Rough figures, taken from calculations and perturbed at random

m-HfO2, complex of a substitutional tin impurity at the hafnium site and the oxygen vacancy; approximate HSE06; binding energy of the complex for Sn_{Hf}[0] + V_{O}[2+] → (Sn_{Hf}–V_{O})[2+] (positive means attraction): 0.03 eV
beta-Ga2O3 [C2/m], S on O's site next to Si on Ga's site; approximate HSE06 (remark: S_O–Si_Ga(+5) has rearranged away from the named sites; S_O–Si_Ga(+5) may not be converged; the host may rearrange around S_O–Si_Ga(+5)); (5+/3+) thermodynamic transition level above the valence band edge: 0.96 eV